compound  symmetry  theory  modulus of rigidity (G) [GPa]
W3(As2Ge7)2  P-1  ML-r²SCAN+U  66
Sn2P2S6  P21/c, no. 14  ML-DFT (r2SCAN)  12.0